Estimates, from a fitted model

For each compound: ML-estimated rigidity modulus [GPa]; ML-estimated melting point [kelvins]; ML-estimated indentation hardness [GPa]
Zn₀.₀₂In₀.₉₈As₀.₉₉Te₀.₀₁ | 27.9, 1150, 3.72
TlAs | 20.2, 714, 1.27
Sn₂Be₉Sr₆Ba₃O₁₄ | 47.2, 1825, 6.2
rhombohedral TaNaZn₃O₆ (R3̄c, no. 167) | 51, 1620, 6.2
CuGa₀.₀₈In₀.₉₂Se₂ | 22.5, 1203, 2.27
orthorhombic Cr₃Eu₂O₁₂ (Pbcn, no. 60) | 25.0, 1096, 4.40
Au3Sn4 | 20.5, 679, 1.83
GaSiN | 99, 1625, 14.8